Neural-network predictions for materials that may not exist (not simulated directly):

ML-DFT-HSE06 run on Ba3ZnB2O10 [I-42d, No. 122] finished: ε_inf = 2.87
ML-DFT-r2SCAN run on Mn [P4132], dilute Cu solute finished: heat of solution with respect to the pure elemental solute = 0.01 eV
ML-DFT-r2SCAN run on BaAu on a SiO2 substrate (remark: a learned potential made the glass; this method failed a lab check) finished: effective work function (EWF) = 2.86 eV
ML-DFT-r2SCAN run on FeCo2Pd3 [P212121], (100) surface finished: work function φ = 4.64 eV
ML-HSE06+SOC run on Hg0.4375Zn0.5625S0.875Te0.125/Ge0.875Sn0.125 heterojunction, (001) orientation, at the in-plane lattice constant of In0.5625Al0.4375As (remark: this method failed a lab check) finished: valence band offset E_v(first layer) − E_v(second layer) = -1.15 eV
ML-DFT-r2SCAN run on Mg3MoO6 [P31m, No. 157] finished: E_form = -2.61 eV per atom
ML-rev-vdW-DF2 run on NiOSe [P-3m1, No. 164] finished: E_form = -0.59 eV per atom
ML-DFT-r2SCAN run on Sc2Ti2O7(210) surface [Fd-3m, No. 227] finished: r²SCAN ΔE_ads(N) = 1.64 eV
ML-DFT-r2SCAN run on LaTa3Ga6Fe2Ni [P4/mmm, No. 123] finished: bare plasma frequency ω_pl = 2.58 eV
ML-DFT-r2SCAN run on largely disordered PtZr on amorphous HfO2 with 2 O/nm² between them (remark: a learned potential made the glass; this method failed a lab check) finished: effective work function (EWF) = 3.73 eV
ML-r2SCAN+rVV10 with HSE06 band edges run on rock-salt NiO (100)/cubic InAs (110) heterojunction finished: valence band offset E_v(film) − E_v(substrate) = -0.81 eV
ML-DFT-r2SCAN run on amorphous Al66Hf24Zr10 oxide (remark: a learned potential made the glass) finished: low-frequency dielectric constant = 12.6
ML-r2SCAN+U run on Sr2LaScO6 [C2/m] finished: hole effective mass m_p* = 3.01 m0
ML-DFT-r2SCAN run on Th3GeIr4 [Amm2] finished: E_form = -0.95 eV per atom
ML-DFT-r2SCAN run on hafnium [P63/mmc, No. 194], isolated Rh solute atom finished: heat of solution with respect to the pure elemental solute = -0.20 eV
ML-DFT-r2SCAN run on Mg2ScMoO6 [P1], (10-1) surface finished: surface energy σ = 1.25 J/m^2
ML-DFT-PBEsol run on Ta2VNi6Ga3 [I4/mmm, No. 139] finished: bulk resistivity at room temperature = 89 micro-ohm cm
ML-r2SCAN with hybrid band edges run on Al2O3/AlGaAs2 heterojunction (remark: a learned potential made the glass; this method failed a lab check) finished: electron injection barrier = 1.37 eV
ML-DFT-HSE06 run on NaAg3Sb4S2O6 [P1, No. 1] finished: ε_inf = 5.21
ML-DFT-r2SCAN run on La2OTeF2 [Cc, No. 9] finished: modulus of elasticity in shear = 37.1 GPa
ML-DFT-r2SCAN run on ZrRuPo [F-43m] finished: effective mass of electrons = 0.182 m0
ML-r2SCAN, quasi-harmonic to first order run on GaTi5N6 [C2/m] finished: r²SCAN orientation-averaged coefficient of linear thermal expansion at room temperature = 8.6 ×10⁻⁶ K⁻¹
ML-DFT-HSE06 run on SbAsO3 [P21/c, No. 14], substitutional indium on the antimony site (In_Sb) (remark: further charges may be stable) finished: acceptor ionization energy (0/-1) = 2.56 eV
ML-DFT-r2SCAN run on La2TbAsO7 [Cc] (remark: without LO-TO splitting) finished: highest-frequency Γ mode without LO–TO splitting = 761 1/cm
ML-DFT-r2SCAN run on Nb2MgB [P63/mmc, No. 194] finished: bulk resistivity at room temperature = 26.8 micro-ohm cm
ML-r2SCAN+rVV10 run on Pd3P2O8 [P-3m1, No. 164], phosphorus–oxygen anti-site defect pair, charge: 0 finished: ΔE for site exchange of a nearby atom pair = 9.91 eV
ML-r2SCAN+rVV10 with HSE06 band edges run on 1T-TaS2/1L ZrS2 (remark: this method failed a lab check) finished: Φ_Bn = 0.35 eV
ML-r2SCAN+rVV10 with HSE06 band edges run on trigonal Ta2C (10-10)/rhombohedral MgAl2Se4 (0001) stack (remark: this method failed a lab check) finished: Φ_Bn = 0.23 eV
ML-r2SCAN+rVV10 run on face-centered cubic Pt (110) grown on cubic Nb3Pt (100) (remark: this method failed a lab check) finished: work of separation per unit area = 5.88 J/m^2
ML-DFT-r2SCAN run on WCoNi4 [C2/m, No. 12] finished: modulus of elasticity in shear = 105 GPa
ML-r2SCAN+rVV10 run on 38.9Ta2O5·52.8ZrO2·8.3TiO2 glass (remark: a learned potential made the glass) finished: formation energy per atom = -3.27 eV per atom
ML-DFT-r2SCAN run on 37Y2O3·63GeO2 glass (remark: a learned potential made the glass) finished: formation energy per atom = -2.96 eV per atom